ML-DFT-r2SCAN predicts that a-SiO2/(Al,Tm)Ox/a-HfO2 (Al:Tm = 50:50 in the interlayer) (remark: a learned potential made the glass; this method failed a lab check; the HfO2 is largely crystalline) has a threshold voltage shift of -0.090 V.
ML-DFT-r2SCAN predicts that Ba3Zn10Ga5 [P-3m1] has a predicted electronic band gap of 0.00 eV.
ML-r²SCAN+U+rVV10 and HSE06 predicts that Ni(ONa)2 [P-3m1] has an εs of 8.1.
an ML model of the study of adsorption in HSE06 (starting from r²SCAN's structures) predicts that a (0001)-oriented surface of VMoGaC [P-6m2] has a CO adsorption energy (HSE06) of -2.49 eV.
ML-DFT-r2SCAN gives ZnCo4O8 [I4/m] an E_form of -1.20 eV per atom.
ML-DFT-r2SCAN predicts that a neutral Pd vacancy in BaPd2P2 [I4/mmm] (Pd-rich) has a formation energy of 1.10 eV.
ML-r²SCAN with HSE06 band edges gives a manganese-on-germanium substitution (MnGe) in BaGe2O5 [Pnma] (at the defect's most favorable μ limit) (remark: further charges may be stable) a formation energy (EF = Eg/2) of 1.06 eV.
ML-r²SCAN and r²SCAN+rVV10 predicts that In2Br5 [Cc] has an optical dielectric constant of 3.77.
ML-DFT-r2SCAN predicts that KYMo2O8 [Pnma] has a hole effective mass mh* of 4.9 m₀.
ML-r²SCAN+rVV10 gives Zn(0001)/TiSi-terminated Ti5Si3(0001) (Mn5Si3 type) (remark: this method failed a lab check) a work of separation of 2.27 J/m^2.
ML-r²SCAN with hybrid band edges predicts that a-Al0.8B0.2O1.5 deposited on Si3Ge (remark: a learned potential made the glass; this method failed a lab check) has a conduction band offset (barrier for electrons) of 2.18 eV.
ML-r²SCAN+D3 predicts that glassy S45Te29Ge20As6 (remark: a learned potential made the glass) has a predicted energy gap excluding band tails of 1.53 eV.